crystal  symmetry  case  method  remark  result
interface of Ga<sub>0.5625</sub>In<sub>0.4375</sub>Sb with In<sub>0.25</sub>Al<sub>0.25</sub>Ga<sub>0.5</sub>Sb, pseudomorphic on In<sub>0.125</sub>Al<sub>0.875</sub>Sb(001)  -  -  ML-HSE06 + spin-orbit coupling  this method failed a lab check  CBM of In<sub>0.25</sub>Al<sub>0.25</sub>Ga<sub>0.5</sub>Sb relative to In<sub>0.4375</sub>Ga<sub>0.5625</sub>Sb 0.29 eV
Y4Sc2Al9Si3  P4/m  -  ML-r2SCAN  -  ΔE<sub>f</sub> -0.56 eV per atom
CsDySiS<sub>4</sub>  P2<sub>1</sub>2<sub>1</sub>2<sub>1</sub>  neutral V<sub>S</sub> center, S-rich conditions  ML-r2SCAN  -  defect formation enthalpy ΔH<sub>f</sub> 2.85 eV
interface of Mg<sub>0.75</sub>Hg<sub>0.25</sub>Te with Mg<sub>0.875</sub>Cd<sub>0.125</sub>Te, pseudomorphic on CdTe(001)  -  -  ML-HSE06 + spin-orbit coupling  this method failed a lab check  VBM of Hg<sub>0.25</sub>Mg<sub>0.75</sub>Te relative to Cd<sub>0.125</sub>Mg<sub>0.875</sub>Te 0.24 eV
La5AuZn2  I4/mcm  -  ML-r2SCAN  -  intrinsic resistivity at 300 K 223 μΩ cm
Cs<sub>2</sub>Rb<sub>2</sub>Zn<sub>3</sub>Ni<sub>3</sub>F<sub>16</sub>  P2<sub>1</sub>  -  ML-r²SCAN+U and HSE06  -  static ε<sub>r</sub> 7.0
Zr5Pb2B8  P-6m2  -  ML-r2SCAN  -  ΔE<sub>f</sub> -0.86 eV per atom
Zn<sub>2</sub>PoTe  Cmmm  (021) surface plane  ML-r²SCAN+rVV10  -  surface energy γ 0.35 J m⁻²
Bi14MoO24  P1  -  ML-r2SCAN  -  bulk modulus B 38.0 GPa
Mn<sub>5</sub>FeAl<sub>6</sub>  Cmmm  -  ML-r2SCAN  -  ΔE<sub>f</sub> -0.30 eV per atom
interface of β-Al<sub>0.25</sub>In<sub>0.5</sub>Ga<sub>1.25</sub>O<sub>3</sub> with β-Ga<sub>1.75</sub>In<sub>0.25</sub>O<sub>3</sub>, pseudomorphic on β-Ga<sub>2</sub>O<sub>3</sub>(001)  -  -  an ML model of a dielectric-dependent hybrid + spin-orbit coupling  this method failed a lab check  CBM of β-In<sub>0.25</sub>Ga<sub>1.75</sub>O<sub>3</sub> relative to β-Al<sub>0.25</sub>In<sub>0.5</sub>Ga<sub>1.25</sub>O<sub>3</sub> 0.04 eV
TlGdW<sub>2</sub>O<sub>8</sub>  I-4  -  ML-r2SCAN  -  estimated band gap 3.06 eV
bismuth  R-3m  yttrium dissolved at low concentration  ML-r²SCAN+rVV10  -  ΔH<sub>sol</sub> (elemental solute reference) -0.85 eV
CaGa2O4  P4122  (110) surface, from the bulk band edges  ML-HSE06  -  ionisation energy 6.75 eV
a-Se<sub>76</sub>Si<sub>20</sub>Sb<sub>4</sub>  -  -  ML-r²SCAN+D3  a learned potential made the glass  formation energy -0.23 eV per atom
amorphous Si34La33Ta33 oxide  -  -  ML-r²SCAN+rVV10  a learned potential made the glass  formation energy -3.28 eV per atom